Crystal; Space group; System; Functional; Remark; Result
Br4 F6 Hg4 Ni6 Se5; #139; (101) face, from the bulk band edges; ML-HSE06; -; IP 6.61 eV
amorphous Si0.62Ge0.24Ca0.14O1.86; -; -; ML-r2SCAN+rVV10; a learned potential made the glass; per-atom formation energy -2.70 eV per atom
ordered BaSe0.5S0.5; #166; K incorporated on the Ba sublattice (K_Ba); ML-r2SCAN+rVV10 with HSE06 band edges; further charges may be stable; E(0/-) - E_VBM 0.38 eV
two-layer LuAgP2Se6 slab; -; -; ML-r2SCAN+rVV10; this method failed a lab check; separation work 0.256 J/m²
As1 Sb3 Te6; #166; -; ML-optB86b-vdW; -; predicted bandgap energy 0.00 eV
Se1 Te1 Th1; #62; neutral Se vacancy (V_Se), μ_Se at the Se-rich limit; ML-r2SCAN+rVV10; -; E_form 3.57 eV
YGeAsO6; P-31c; interstitial Ge, in the growth that favours it most; ML-r2SCAN with HSE06 band edges; further charges may be stable; midgap formation energy 4.52 eV
amorphous SiScOxNy (Si:Sc = 91:9, O:N = 88:12); -; -; an ML model of a learned potential; -; ρ 2.42 g cm⁻³